A fitted model's guesses for possibly hypothetical materials

Task: estimate the ML-r²SCAN+rVV10 result for trigonal BaZnO2 (0001)/B3 BeTe (100) (remark: this method failed a lab check).
Answer: work of separation 2.16 J/m²

Task: estimate the ML-r²SCAN+rVV10 result for I4/mcm Zr2Ni(101) on Fm-3m LaSe(100) (remark: this method failed a lab check).
Answer: work of separation 1.81 J/m²

Task: estimate the ML-r²SCAN+rVV10 result for tetragonal MnF2 (100)/cubic Xe (100) (remark: this method failed a lab check).
Answer: work of separation 0.15 J/m²

Q: What does ML-r²SCAN+rVV10 give for tetragonal GeO2 (110)/cubic Xe (100) (remark: this method failed a lab check)?
A: The work of separation is 0.17 J/m².

Q: What does ML-r²SCAN+rVV10 give for ferroelectric orthorhombic HfO2 (100)/tetragonal SrO2 (001) (remark: this method failed a lab check)?
A: The work of separation is 0.97 J/m².

Task: estimate the ML-r²SCAN+rVV10 result for monoclinic TaSb2 (10-1)/B2 LiTl (100), fit 4 (remark: this method failed a lab check).
Answer: work of separation 1.21 J/m²

Task: estimate the ML-r²SCAN+rVV10 result for P4/nmm BiOCl(001) on P63/mmc MgMoN2(10-12) (remark: this method failed a lab check).
Answer: work of separation 0.60 J/m²

Q: What does ML-r²SCAN+rVV10 give for tetragonal K2MgH4 (001)/cubic Si (111) (remark: this method failed a lab check)?
A: The work of separation is 0.69 J/m².